Machine-learning estimates for known or invented materials (not calculations):

We ran ML-r2SCAN with hybrid band edges on the GaN/amorphous ScO interface (remark: a learned potential made the glass; this method failed a lab check) and found that its conduction band offset (ScO relative to GaN) is 1.20 eV.

When As1 B2 Mg1 S4 Sb1 (space group R3m, rhombohedral) is calculated with ML-vdW-DF3-opt2, the estimated band-gap energy is 0.97 eV.

We ran ML-r2SCAN meta-GGA on O12 Ru2 Tb5 (space group C2/m, monoclinic) and found that its m$_{e}$* is 10.7 m_e.

We ran ML-r2SCAN+rVV10 with HSE06 band edges on a tetragonal WSi$_{2}$ (001)/CrVO4-type InVO$_{4}$ (001) Schottky contact (remark: this method failed a lab check) and found that its φ$_{Bn}$ is 0.88 eV.